Estimates for ideal, clean interfaces

* tetragonal PdS (001) covered by tetragonal HgCdTe2 (001) [zincblende (100)]: estimated r²SCAN+rVV10 interface separation energy 0.74 J/m^2